Surrogate-model predictions

[estimated r2SCAN+rVV10] Ir(111) on top of NiGe(001): work of interfacial separation = 3.43 J m⁻²
[estimated r2SCAN+rVV10] Cd(10-11) on top of Ti3Al(10-10): work of interfacial separation = 2.67 J m⁻²
[estimated r2SCAN+rVV10] Y3Ge4(001) on top of NiS(11-20): work of interfacial separation = 2.07 J m⁻²
[estimated r2SCAN+rVV10] ZrS(001) on top of Zn2V2O7(110) (remark: this method failed a lab check: work of separation): work of interfacial separation = 0.96 J m⁻²
[estimated r2SCAN+rVV10] NbC(100) on top of BaTiF6(11-20) (remark: this method failed a lab check: work of separation): work of interfacial separation = 0.61 J m⁻²
[estimated r2SCAN+rVV10] Ta(110) on top of CoSi2(110): work of interfacial separation = 4.73 J m⁻²
[estimated r2SCAN+rVV10] CuAl2(101) on top of LiBr(100) (remark: this method failed a lab check: work of separation): work of interfacial separation = 0.26 J m⁻²
[estimated r2SCAN+rVV10] ScRh3(100) on top of Ca4Bi2O(001) (remark: this method failed a lab check: work of separation): work of interfacial separation = 1.81 J m⁻²
[estimated r2SCAN+rVV10] hexagonal C(0001) on top of ZnTe(110) (remark: this method failed a lab check: work of separation): work of interfacial separation = 0.24 J m⁻²
[estimated r2SCAN+rVV10] TiN(100) on top of MgI2(0001) (remark: this method failed a lab check: work of separation): work of interfacial separation = 0.35 J m⁻²
[estimated r2SCAN+rVV10] Er(0001) on top of TmTl(111): work of interfacial separation = 2.36 J m⁻²
[estimated r2SCAN+rVV10] ZrTe(11-20) on top of NdTe(100): work of interfacial separation = 1.03 J m⁻²